ML estimates for real and hypothetical materials (not first-principles results):

triclinic Ca(HSO$_4$)$_2$ [P$\bar{1}$] by ML-r²SCAN -> electron polaron binding 189 meV
MnAl2SeS3 [R-3m], at 300 K by ML-r2SCAN+rVV10 -> lattice thermal conductivity (c) 4 W/(m K)
monoclinic LuB$_2$O$_3$F$_3$ [P2$_1$] by ML-r2SCAN+rVV10 -> magnetic moment 0.00 μB per atom
orthorhombic Rb$_2$As$_2$S$_6$ [Immm] by ML-r2SCAN+rVV10 -> longitudinal sound speed 2.8 km/s
orthorhombic Ba$_2$AlAs$_2$ [Cmmm] by ML-r²SCAN -> reflectance (dip in reflectance) 28 %
rhombohedral RuSBr$_6$ [R$\bar{3}$m] by ML-r2SCAN+rVV10 -> volume 30 Å³ per atom
ScBMn4 [F-43m] by ML-r²SCAN -> interband ε2 (2 eV) 24
tetragonal BaGaIn$_3$ [I4mm], neutral Ga vacancy (VGa), Ga-rich by ML-r²SCAN -> change of net moment 0.0 μB